This document contains no calculations or measurements, only machine-learned estimates of what each named method would give. Some random noise has been added.

Method: ML-HSE06; property: binding energy of the complex (energy cost of separating the pair) for neutral defects; structure: Cl on O's site next to interstitial Sc in tetragonal SrTiO3 (I4/mcm); value: 0.1 eV.
ML-HSE06 | a pair made of Se replacing O and the W interstitial (Se_O–W_i) in theta-aluminum oxide | pair binding energy (neutral defects, > 0 is attractive) | 0.14 eV
When an adsorbed N atom and substitutional La on the Mo site in adjacent positions in the single-layer MoS2 lattice is treated with ML-HSE06, the pair dissociation energy (energy needed to split the neutral pair into isolated neutral defects) is 1.49 eV.
The pairing energy (energy cost of separating the pair) for neutral defects for the zirconium-sulfur pair (Zr_i–S_O) in ferroelectric orthorhombic hafnium(IV) oxide, according to ML-HSE06, is 0.99 eV.
Estimated association energy (neutral defects, isolated defects minus complex) for a vacancy of As next to interstitial Pd in CuAu-I ordered InGaAs2 (P-4m2, an ordered alloy) (ML-HSE06): 2.27 eV.
System: a complex of a vacant zinc site and a platinum dopant on a zinc site in wurtzite ZnO (P6$_{3}$mc, no. 186); functional: ML-HSE06; association energy for neutral pair from neutral constituents (energy cost of separating the pair): 2.53 eV.
Evaluating the E_b (neutral pair from neutral constituents, positive if bound) for the vacancy–Cd complex (V_Ga–Cd_Ga) in zinc-blende GaAs with ML-HSE06 gives 0.6 eV.
For an O–Ti defect pair (O_P–Ti_In) in InP (indium phosphide), ML-HSE06 gives the binding energy (positive if they attract) (between neutral defects) as 0.6 eV.
What does ML-HSE06 give for the neutral-pair binding energy (positive when the pair is more stable than its separate neutral parts) of the Zn adatom with Bi substituting for Te as its nearest neighbour in single-layer MoTe2? about 1.2 eV.
We consider the chlorine–tin complex (Cl_O–Sn_Cu) in copper(I) oxide (Cu2O) (Pn-3m, No. 224), for which the ML-HSE06 binding energy for neutral pair from neutral constituents (isolated defects minus complex) is 1.1 eV.
Method: ML-HSE06; property: association energy (neutral defects, positive means attraction); structure: Zr replacing In adjacent to an In vacancy in cubic In<sub>2</sub>O<sub>3</sub>; value: about 2.3 eV.
With the ML-HSE06 functional, the pairing energy (isolated defects minus complex) for neutral defects for the manganese-aluminum pair (Mn_Ti–Al_i) in anatase TiO2 works out to 3.93 eV.
